Estimated by a model fitted to DFT

surrogate HSE06 gives a Sc dopant on a Hf site complexed with a Nb dopant on a Hf site in o-hafnium(IV) oxide (Pca2₁, No. 29) an E_bind for Nb_{Hf}[+1] + Sc_{Hf}[−1] ⇌ (Nb_{Hf}–Sc_{Hf})[0] (energy released on pairing) of 0.26 eV.
estimated HSE06 predicts that a S dopant on a C site complexed with a F dopant on a C site in 4H-carborundum has an E_bind for neutral defects (energy released on pairing) of 1.71 eV.
ML-estimated HSE06 predicts that Sc on Al's site next to a vacancy of Al in θ-Al2O3 (C2/m) has an E_bind for EF at the CBM (energy released on pairing) of 0.19 eV.
surrogate HSE06 gives a substitutional Al dopant complexed with a substitutional Ag dopant in elemental silicon-I an E_bind for Ag_{Si}[+1] + Al_{Si}[−1] ⇌ (Ag_{Si}–Al_{Si})[0] (energy released on pairing) of 1.21 eV.